Formula	Space group	Functional	Formation energy from the elements [eV per atom]
Mg$_{5}$Bi$_{2}$O$_{2}$	Cc	ML-HSEsol	-1.3
TiTaSi$_{2}$	P2$_{1}$/m	ML-r2SCAN+rVV10	-0.7
Hf$_{2}$NbC$_{3}$	P$\bar{3}$m1	ML-r2SCAN+rVV10	-1.0
La$_{4}$SiTe$_{3}$	Cmmm	ML-optB86b-vdW	-1.5
Y$_{3}$BiSb$_{2}$	Immm	ML-DFT-r2SCAN	-1.3
AcThAsI$_{2}$	R$\bar{3}$m	ML-DFT-r2SCAN	-1.6
In5P3S3	Pmm2	ML-r2SCAN+rVV10	-0.5
CaIr$_{4}$Ge$_{2}$	P4$_{2}$/mnm	ML-DFT-r2SCAN	-0.5
Hf$_{2}$TaZn$_{3}$Pt$_{6}$	Fm$\bar{3}$m	ML-DFT-r2SCAN	-0.8
Hf$_{2}$Ti$_{4}$SiPb$_{2}$W$_{3}$	P4/nmm	ML-DFT-r2SCAN	-0.3
AcLa3O6	C2/m	ML-r2SCAN+rVV10	-3.7
NbCu$_{2}$	I4/mmm	ML-DFT-r2SCAN	0.1